Machine-learning estimates, not calculations

At the estimated HSE06 level, a nearest-neighbor pair of a cobalt atom at an interstitial site and tellurium in place of one arsenic atom in zinc-blende GaAs [F-43m] shows a binding energy (positive if they attract) (Te_As(+1) + Co_i(+1) + 2 e⁻ → Te_As–Co_i(0)) of -0.22 eV.
According to ML-estimated r2SCAN, beryllium migration by the interstitial mechanism in BAs [F-43m] (zinc-blende, charge +2) has a diffusion barrier of 1.07 eV.
According to estimated HSE06, a missing O atom beside Zn on the Sc site in bixbyite Sc2O3 (remark: shallow levels aren't counted) has a transition level below conduction band (0/-1) of 1.57 eV.
According to ML-estimated r2SCAN, K_Co–V_Co pair in CoSi2 [Fm-3m] (fluorite-type) has a migration energy of 2.88 eV.
At the estimated HSE06 level, Sn_Si with a neighbouring V_Si in the +1 charge state in Si [Fd-3m] (diamond-cubic) shows a migration enthalpy of 1.94 eV.
At the surrogate r2SCAN level, Cr(i) in the +2 charge state in 3C-SiC shows a long-range migration barrier of 3.31 eV.
At the ML-predicted HSE06 level, substitutional B on the Si site in the first coordination shell of K at a site normally held by Si in SiGe, ordered as zinc blende (the real alloy is random) (remark: shallow levels aren't counted) shows a 0/-1 ionization level above the VBM of 0.5 eV.
According to ML-estimated HSE06, the As_Si-K_i pair in α-quartz SiO2 (remark: shallow levels aren't counted) has a ε(+1/0) − E_V of 3.02 eV.
At the surrogate HSE06 level, Mg on Mo's site next to Ta on Mo's site in 2H-MoS2 [P63/mmc] (remark: shallow levels aren't counted) shows a (-1/-2) level measured from the valence band maximum of 0.77 eV.
At the estimated HSE06 level, Ti on Hf's site next to interstitial K in monoclinic HfO2 [P21/c] shows an equilibrium binding energy at the conduction band's bottom of 0.83 eV.
At the ML-predicted HSE06 level, the first-neighbour pair formed by the Sc_Hf substitutional defect and the B-on-Hf substitution in Hf0.5Zr0.5O2 in hafnia's polar orthorhombic form, with Hf and Zr in alternate (001) planes (remark: shallow levels aren't counted) shows a transition level above valence band (+1/0) of 0.7 eV.
At the surrogate HSE06 level, B_Y–V_Y pair carrying total charge -3 in YOF (rhombohedral) shows a kinetic barrier to long-range diffusion of 2.32 eV.
At the surrogate HSE06 level, a vacant In site and La at a site normally held by In side by side in bixbyite In2O3 [Ia-3] shows a binding energy (positive if they attract) (La_In(0) + v_In(+1) → La_In–v_In(+1)) of 1 eV.
At the ML-estimated HSE06 level, a nearest-neighbor pair of Zn substituting for Sn and C in place of one Sn atom in litharge-type SnO shows an energy released by the reaction C_Sn(0) + Zn_Sn(0) → C_Sn–Zn_Sn(0) of 0.74 eV.
At the ML-predicted HSE06 level, the 1NN complex of the N interstitial with La at a site normally held by Zr in baddeleyite (ZrO2) (remark: shallow levels aren't counted) shows a transition level above valence band (0/-2) of 2.8 eV.
At the ML-predicted HSE06 level, the nearest-neighbour pair of P substituting for C and interstitial Ni in C [Fd-3m] shows a Fermi-level-dependent binding energy at mid-gap of 0.06 eV.
According to ML-estimated HSE06, the first-neighbour pair formed by one Cl atom in place of a host N atom and Mn at an interstitial site in wurtzite GaN has a binding energy (positive if they attract) (between neutral defects) of 0.4 eV.
At the ML-HSE06 level, a chlorine atom at an interstitial site beside lanthanum substituting for aluminum in sapphire (Al2O3) shows a binding energy with the Fermi level at the conduction band's bottom of 0.66 eV.
According to estimated HSE06, a nearest-neighbor pair of a vacancy on the Hf site and In on the Si site in hafnon, HfSiO4 (remark: shallow levels aren't counted) has a transition level above valence band (+2/+1) of 0.33 eV.
At the ML-predicted r2SCAN level, Mo on the N site paired with a N vacancy in TaN (WC-type) shows an activation energy for migration of 4.84 eV.
According to surrogate HSE06, the H interstitial adjacent to Sb on the Zn sublattice in wurtzite ZnO [P63mc] (remark: shallow levels aren't counted) has a ε(+4/+2) − E_V of 1.05 eV.
According to estimated HSE06, the Nb_Be-H_i pair in wurtzite BeO [P63mc] has a complex binding energy, Nb_Be(-3) + H_i(-1) → Nb_Be–H_i(-4) of -0.15 eV.
At the estimated r2SCAN level, Ta_Ti bound to a nearest-neighbour Ti vacancy in charge state -3 in anatase TiO2 shows a rate-limiting migration barrier of 2.77 eV.
At the estimated r2SCAN level, interstitial Si diffusion in ZnTe [F-43m] (zinc-blende, charge +1) shows a migration energy of 0.59 eV.